In place of calculations or measurements, all entries below give a machine-learned model's estimate of what the named method would yield. Some random noise has been added.

As for one Cu atom in place of a host Ga atom in the first coordination shell of an extra N atom between lattice sites in Ga2O3 (C2/m), the defect-pair binding energy (all species neutral, positive for attraction) with estimated HSE06 comes out at 2.1 eV.
We report the estimated r2SCAN interface segregation energy for substitutional As at the Si3Ge(001) face beneath a layer of amorphous Y2Zr2O7 (remark: an idealized interface; a learned potential made the glass) as about -0.37 eV.
In this work, the pair binding energy for the F-on-O substitution in the first coordination shell of the Nb interstitial in fluorite CeO2 (remark: all defects neutral) at the estimated HSE06 level is 0.3 eV.
Turning to Se at a site normally held by Si at the interface between V and Si(110) (remark: an idealized interface), the estimated r2SCAN interface segregation energy amounts to -2.3 eV.
